ML-r²SCAN+rVV10 with HSE06 band edges predicts that the BAs(110)/Sb2Te2Se(0001) heterojunction has a VBM of the film relative to the substrate of -0.38 eV.
an ML model of a dielectric-dependent hybrid with spin–orbit coupling predicts that Sr0.5Pb0.5SnO3/Ba0.5Sr0.5Sn0.75Ge0.25O3 on Sr0.5Pb0.5HfO3(001) (remark: this method failed a lab check) has a CBM of the second layer relative to the first layer of -1.08 eV.
ML-r²SCAN gives triclinic TiB4O2P4(001) [P-1, #2] an ionization potential of 5.51 eV.
ML-HSE06 on a learned potential's paths gives Mg migration by the interstitial mechanism in Y4MgS7 [Cm] (charge: 1, path: the easiest) a migration barrier of 0.91 eV.
ML-r²SCAN predicts that tetragonal Ta2CaO6(110) [P4_2/mnm, #136] (from the bulk band edges) has an ionization potential of 7.40 eV.
ML-r²SCAN+rVV10 predicts that CsTi3InGe4 [P6/mmm] has a shear modulus of 23.0 GPa.
ML-r²SCAN with HSE06's shift gives amorphous Hf70Ta23Na7 oxide (remark: a learned potential made the glass; this method failed a lab check) an estimated Tauc bandgap E_g of 5.01 eV.
ML-r²SCAN+U predicts that Co2Mn3O8 [C2/m] (at 300 K) has an isotope-pure lattice thermal conductivity (LTC) of 21.7 W/(m·K).
ML-r²SCAN predicts that the (Ag_Hf + Hf_Ag) defect complex in tetragonal ordered Hf0.5Ti0.5Ag [P4mm, #99] (charge: 0) has a formation energy of a close antisite pair of 1.62 eV.
ML-r²SCAN+rVV10 with HSE06 band edges predicts that the WSe2(0001)/ZnSe(111)A heterojunction has a VBM of the film relative to the substrate of 0.03 eV.
ML-r²SCAN predicts that Ba4In14Ga3Pd12 [Immm] has a Drude plasma frequency of 3.51 eV.
ML-r²SCAN gives tetragonal Al4GaRu [I4_1/amd, #141] a shear modulus of 50 GPa.
ML-HSE06 with spin–orbit coupling gives the ZnxCd1−xSe (x = 0.375)/Si1−xGex (x = 0.6875) heterojunction, coherently strained to (001)-oriented Ge (remark: this method failed a lab check) a CBM of the second layer relative to the first layer of 0.31 eV.
ML-HSE06 with spin–orbit coupling gives the Ge1−xSnx (x = 0.0625)/Al0.3125Ga0.6875As0.75Sb0.25 heterojunction, coherently strained to (001)-oriented In0.125Ga0.875As (remark: this method failed a lab check) a VBM of the first layer relative to the second layer of 0.50 eV.
ML-r²SCAN with hybrid band edges gives the TaO1.82N0.45–4H-SiC interface (remark: a learned potential made the glass; this method failed a lab check) a conduction-band offset ΔE_c (insulator relative to the semiconductor) of -0.08 eV.
ML-r²SCAN+rVV10 gives a bilayer of Nb2PtS6 (remark: this method failed a lab check) a work of adhesion (W_ad) of 0.352 J/m².
ML-r²SCAN+rVV10 gives monolayer Sb2Te3 in contact with Td-MoTe2 a work of adhesion W_adh for rigid separation of 0.27 J/m².
ML-r²SCAN gives Au at infinite dilution in face-centered cubic Rh an enthalpy of solution from the pure element of 0.79 eV.
ML-r²SCAN+rVV10 gives CaSnS3 [P21/c] a formation energy per atom of -1.21 eV/atom.
ML-r²SCAN predicts that MgPt deposited on Al2O3 (remark: a learned potential made the glass; this method failed a lab check) has an eWF of 3.81 eV.
ML-r²SCAN+rVV10 gives monolayer PbI2 in contact with Mg(0001) a work of adhesion W_adh for rigid separation of 0.19 J/m².
ML-r²SCAN+rVV10 predicts that orthorhombic TlKH2 [Cmcm, #63] has a shear modulus of 9.0 GPa.
ML-r²SCAN predicts that CaLa2HfO6 [R3] has an optical dielectric constant of 4.13.
ML-r²SCAN gives monoclinic K10AtICl8(010) [Cm, #8] an ionization potential of 5.07 eV.
ML-HSE06 with spin–orbit coupling gives Al0.1875Ga0.8125P0.5Sb0.5/Ge on Zn0.6875Cd0.3125S(001) (remark: this method failed a lab check) a CBM of the second layer relative to the first layer of -0.01 eV.
ML-r²SCAN with HSE06's shift gives amorphous Se0.37S0.32Zr0.31 (remark: a learned potential made the glass; this method failed a lab check) an estimated Tauc bandgap E_g of 2.02 eV.
ML-r²SCAN+U on a learned potential's paths predicts that Sr migration by the vacancy mechanism in Sr6ScAl(BO3)6 [R-3] (charge: 2, path: the easiest) has a migration barrier of 1.96 eV.
ML-HSE gives amorphous S0.52Se0.42Ga0.06 (remark: a learned potential made the glass) an estimated E_g excluding tail states of 2.39 eV.
ML-r²SCAN with HSE06 band edges gives a native aluminum interstitial in tetragonal AlAgSe2 [I-42d, #122] (remark: further charges may be stable) a (0/1-) charge transition level above the VBM of 2.21 eV.
ML-r²SCAN+rVV10 gives monoclinic Bi10C2O3P5 [C2/m, #12] a shear modulus of 20.4 GPa.
an ML model of a dielectric-dependent hybrid with spin–orbit coupling gives the SrSnO3/La0.5Bi0.5In0.5Y0.5O3 heterojunction, coherently strained to (001)-oriented PbHf0.25Sn0.75O3 (remark: this method failed a lab check) a CBM of the second layer relative to the first layer of 1.38 eV.
ML-r²SCAN+rVV10 gives rhombohedral ordered Sn0.5Ge0.5Te(0001) [R3m, #160] (from the bulk band edges) an ionization potential of 4.06 eV.